# Surrogate-model predictions for real and hypothetical materials (not calculations)

ML-r2SCAN gives the BePbSiO₄ (010) surface (space group Cm) an ionization potential of 6.58 eV.
ML-HSE06 on a learned potential's paths gives vacancy-mediated zinc self-diffusion in zinc cadmium sulfide ZnCd₃S₄ (space group R3m) (ion charge: 2, path: the easiest) a migration barrier of 1.34 eV.
ML-r2SCAN predicts that the neutral holmium vacancy (V_{Ho}) in intermetallic HoIrSn (space group Pnma) (Ho-rich conditions) has a defect formation energy of 3.70 eV.
ML-r2SCAN predicts that the cobalt rhodium beryllium silicide Co₂Rh₂Be₃Si (space group P4̄m2) has a shear modulus of 130 GPa.
ML-r2SCAN gives Bi/Mn site exchange in intermetallic Zn₂MnBi (space group Fm3̄m) (charge: 0) an energy to exchange two nearby atoms of 0.94 eV.
ML-r2SCAN predicts that a film of Ca₃Ir on a-HfO₂ (remark: a learned potential made the glass; this method failed a lab check) has an effective work function of 3.27 eV.
an ML model of the study of a defect (r2SCAN, against HSE06's band edges, with one trapped carrier's self-interaction removed) predicts that Al on Si's site in Bi2SiO5 (space group Cmc21) (remark: further charges may be stable) has a defect's formation energy in mid-gap, under the growth that favours it of -0.25 eV.
ML-r2SCAN predicts that CaSi₂Sb (space group P4/nmm) has a shear modulus of 26.2 GPa.
ML-r2SCAN+rVV10 predicts that the P6₃/mmc BN(0001)/Pm3̄m SrTiO₃(100) interface (remark: this method failed a lab check) has a work of separation of 0.45 J/m².
ML-r2SCAN+rVV10 predicts that the lanthanum zinc telluride La₂ZnTe₄ (space group I4̄2d) has a hole mass of 0.58 m_e.
ML-r2SCAN gives a-Nb₀.₆₈Si₀.₁₅Co₀.₀₉B₀.₀₈ (remark: a learned potential made the glass) a density of 7.64 g/cm³.
ML-r2SCAN gives an isolated Ta solute atom in Al (aluminum) a heat of solution from its element of -0.74 eV.
ML-r2SCAN+rVV10 gives the (101̄4) face of cesium gadolinium sulfide CsGdS₂ (space group R3̄m) (from the bulk band edges) an ionization potential of 4.63 eV.
ML-r2SCAN+rVV10 gives melt-quenched amorphous Hf₀.₉Sr₀.₁Ox (remark: a learned potential made the glass) a density of 8.95 g/cm³.
ML-r2SCAN with HSE06's shift gives melt-quenched amorphous silicon boron calcium yttrium oxynitride (Si₀.₅₃B₀.₁₈Ca₀.₁₇Y₀.₁₂O₁.₃₀₇N₀.₂₄₉) (remark: a learned potential made the glass; this method failed a lab check) an estimated Tauc gap of 5.60 eV.
ML-r2SCAN+rVV10 with HSE06 band edges gives Pm-3m RbMnF3(110) on P212121 BaSiO3(001) a valence offset (film less substrate) of 0.52 eV.